Estimates for ideal, clean interfaces

| formula | theory | remark | work of separation [J/m^2] |
|---|---|---|---|
| PbF2(110) covered by V(110) | ML-estimated r2SCAN+rVV10 | this method failed a lab check: a work of adhesion's change between two substrates | 1.83 |
| LaGaO3(100) covered by In(101) | ML-estimated r2SCAN+rVV10 | this method failed a lab check: a work of adhesion's change between two substrates | 0.91 |
| TiO2(101) [I41/amd] on top of rhombohedral NaTlO2(10-14) | ML-estimated r2SCAN+rVV10 | - | 0.63 |
| orthorhombic Y4C5(010) on top of hexagonal NbSi2(10-10) | ML-estimated r2SCAN+rVV10 | - | 3.49 |
| antifluorite K2S(111) on top of rhombohedral KErTe2(0001) | ML-estimated r2SCAN+rVV10 | - | 0.53 |
| trigonal SnSe2(0001) on top of olivine-type Ca2GeO4(100) | ML-estimated r2SCAN+rVV10 | - | 0.39 |
| tetragonal V8N(100) on top of cubic RuAl(100) | ML-estimated r2SCAN+rVV10 | - | 7.07 |
| pyroxene-type BiGaO3(001) on top of hexagonal AlN(10-10) | ML-estimated r2SCAN+rVV10 | - | 1.86 |